Predictions of a model fitted to DFT for possibly hypothetical materials (not calculations)

With ML-r2SCAN+rVV10 shifted to the HSE06 gap, we obtain for Al3Tl5Zn6Hg4Cl22 [Pnma] a direct absorption at 589 nm of 0.0 per μm.